Machine-learning estimates, not calculations

Q: What does ML-estimated HSE06 hybrid DFT give for diffusion of the F(O)-V(O) complex in tetragonal SrTiO3 (space group I4/mcm) (charge state +1)?
A: The migration barrier is 2.04 eV.

Q: What does ML-estimated r2SCAN meta-GGA give for As migration by the vacancy mechanism in Y2O3 (space group Ia-3) (bixbyite, on O's site, paired with a vacancy of O, charge +1)?
A: The migration barrier is 2.3 eV.

Q: What does estimated r2SCAN meta-GGA give for diffusion of the Re(Si)-V(Si) complex in diamond-cubic Si (space group Fd-3m) (charge state +1)?
A: The migration barrier is 1.96 eV.

Q: What does ML-predicted r2SCAN meta-GGA give for P diffusing interstitially in bulk 2H-WS2 (space group P6_3/mmc) (charge state 0)?
A: The migration barrier is 0.94 eV.

Q: What does estimated r2SCAN meta-GGA give for diffusion of the Re(C)-V(C) complex in 3C-SiC (space group F-43m) (charge state 0)?
A: The migration barrier is 4.7 eV.

Q: What does ML-estimated r2SCAN meta-GGA give for Co diffusing interstitially in zinc-blende ZnTe (space group F-43m) (charge state +2)?
A: The migration barrier is 0.55 eV.

Q: What does ML-estimated HSE06 hybrid DFT give for diffusion of the Br(O)-V(O) complex in rutile GeO2 (space group P4_2/mnm) (charge state +3)?
A: The migration barrier is 2.71 eV.

Q: What does estimated r2SCAN meta-GGA give for diffusion of the Ga(C)-V(C) complex in rock-salt TiC (space group Fm-3m)?
A: The migration barrier is 4.68 eV.

Task: estimate the ML-estimated HSE06 hybrid DFT result for Ru diffusing interstitially in wurtzite ZnO (space group P6_3mc) (charge state +4).
Answer: migration barrier 1.63 eV

Task: estimate the surrogate r2SCAN meta-GGA result for Fe diffusing interstitially in bulk 2H-WSe2 (space group P6_3/mmc) (charge state +3).
Answer: migration barrier 1.16 eV

Q: What does surrogate r2SCAN meta-GGA give for diffusion of the In(N)-V(N) complex in WC-type TaN (space group P-6m2)?
A: The migration barrier is 4.97 eV.

Q: What does estimated HSE06 hybrid DFT give for Re migration by the interstitial mechanism in TiO2 (space group P42/mnm) (rutile, charge +3)?
A: The migration barrier is 2.03 eV.